Q: What does ML-r²SCAN give for MgSiO$_{3}$ (space group Pmmm, #47)?
A: The optical anisotropy Δn is 0.018.

Task: estimate the ML-r²SCAN+U and HSE06 result for ZnFeBiO4 (space group Imma).
Answer: optical anisotropy Δn 0.133

Q: What does ML-HSE06 give for LaP$_{3}$O$_{9}$ (space group P2$_{1}$/m, #11)?
A: The optical anisotropy Δn is 0.036.

Task: estimate the ML-HSE06 result for Rb2CdNiF6 (space group P21/c).
Answer: optical anisotropy Δn 0.003

Q: What does ML-HSE06 give for Fr3SbSe4 (space group R3c)?
A: The optical anisotropy Δn is 0.013.

Task: estimate the ML-r²SCANh, of the electrons alone, at long wavelengths result for Mg$_{2}$CdZnSi$_{3}$P$_{6}$S (space group P1, #1).
Answer: optical anisotropy Δn 0.044

Task: estimate the ML-r²SCAN and r²SCAN+rVV10 result for CdGaCl4 (space group Pnma).
Answer: optical anisotropy Δn 0.045

Task: estimate the ML-HSE06 result for SeS (space group P1, #1).
Answer: optical anisotropy Δn 0.662

Q: What does ML-HSE06 give for Ni2SrFe2O6 (space group I4/mmm)?
A: The optical anisotropy Δn is 0.065.

Q: What does ML-HSE06 give for SrNa2RuF8 (space group P2/m)?
A: The optical anisotropy Δn is 0.037.

Task: estimate the ML-HSE06 result for BaCa2S3 (space group P-3m1).
Answer: optical anisotropy Δn 0.012

Q: What does ML-HSE06 give for Na$_{3}$CrF$_{6}$ (space group Pna2$_{1}$, #33)?
A: The optical anisotropy Δn is 0.003.

Task: estimate the ML-r²SCAN+rVV10 and PBEsol+U result for NiPO3 (space group C2/m).
Answer: optical anisotropy Δn 0.080

Task: estimate the ML-r²SCAN, of the electrons alone, at long wavelengths result for Zn$_{3}$WO$_{6}$ (space group Pna2$_{1}$, #33).
Answer: optical anisotropy Δn 0.046

Q: What does ML-r²SCAN and r²SCAN+rVV10 give for Sr$_{2}$BiAlTe$_{5}$ (space group Cmc2$_{1}$, #36)?
A: The optical anisotropy Δn is 0.323.

Q: What does ML-r²SCAN and r²SCAN+rVV10 give for HgZn7Te8 (space group F-43m)?
A: The optical anisotropy Δn is 0.004.

Task: estimate the ML-HSE06 result for Rb$_{2}$SrCr$_{2}$O$_{8}$ (space group P1, #1).
Answer: optical anisotropy Δn 0.028

Task: estimate the ML-HSE06, of the electrons alone, at long wavelengths result for LaHfTaO$_{6}$ (space group P2$_{1}$2$_{1}$2$_{1}$, #19).
Answer: optical anisotropy Δn 0.059

Q: What does ML-HSE06 give for SrCu$_{3}$O$_{4}$ (space group Cmmm, #65)?
A: The optical anisotropy Δn is 0.591.

Q: What does ML-HSE06 give for SrZn(CN$_{2}$)$_{2}$ (space group Cmcm, #63)?
A: The optical anisotropy Δn is 0.456.

Q: What does ML-r²SCAN, of the electrons alone, at long wavelengths give for ZnSn$_{3}$Os$_{2}$Pb$_{3}$O$_{15}$ (space group P-1, #2)?
A: The optical anisotropy Δn is 0.152.

Q: What does ML-HSE06 give for GaAlS$_{3}$ (space group Cc, #9)?
A: The optical anisotropy Δn is 0.050.

Task: estimate the ML-r²SCAN result for NdV3O9 (space group C2221).
Answer: optical anisotropy Δn 0.110

Task: estimate the ML-r²SCAN and r²SCAN+rVV10 result for YOCl (space group R-3m, #166).
Answer: optical anisotropy Δn 0.102

Task: estimate the ML-r²SCAN+U and HSE06 result for Ca$_{2}$Nb$_{2}$O$_{7}$ (space group P2$_{1}$/c, #14).
Answer: optical anisotropy Δn 0.089

Q: What does ML-HSE06 give for K$_{13}$Mn$_{2}$Fe$_{3}$Br$_{9}$Cl$_{16}$ (space group P1, #1)?
A: The optical anisotropy Δn is 0.016.

Q: What does ML-HSE06 give for ThSeS (space group P-1, #2)?
A: The optical anisotropy Δn is 0.076.

Q: What does ML-r²SCAN give for Mg$_{16}$TaNb$_{31}$O$_{96}$ (space group P1, #1)?
A: The optical anisotropy Δn is 0.100.

Task: estimate the ML-r²SCAN result for Ca$_{4}$PtO$_{6}$ (space group R-3c, #167).
Answer: optical anisotropy Δn 0.056

Q: What does ML-r²SCAN and r²SCAN+rVV10 give for InSbTe (space group Pm)?
A: The optical anisotropy Δn is 0.440.

Task: estimate the ML-r²SCAN and r²SCAN+rVV10 result for Na$_{4}$WSe$_{4}$S (space group P4/nmm, #129).
Answer: optical anisotropy Δn 0.098

Task: estimate the ML-r²SCAN result for Sr3GeO5 (space group P63mc).
Answer: optical anisotropy Δn 0.014